Machine-learning estimates, not calculations

With ML-predicted r2SCAN+rVV10, we obtain for P6222 NbSi2(10-10) on Fm-3m Al(100) an ideal work of separation of 2.59 J m-2.